| Formula | Space group | Method | Energy of the lowest plasmon mode [eV] |
|---|---|---|---|
| rhombohedral Sn6O | R-3 | ML-DFT-r2SCAN | 13.1 |
| orthorhombic LaSnMg2 | Pmc2_1 | ML-DFT-r2SCAN | 12.0 |